crystal  symmetry  functional  predicted band gap [eV]
In2CaGeN4  I-42m  ML-DFT-HSE06  1.90